Rough figures, taken from calculations and perturbed at random

With approximate HSE06, we obtain for a complex of Ca on the Al site and the O vacancy in α-Al2O3 a transition level for +2/+1 relative to the VBM of 0.63 eV.
With approximate HSE06, we obtain for S on the O sublattice next to the Ga-on-Si substitution in α-quartz SiO2 a transition level above valence band (+2/+1) of 1.44 eV.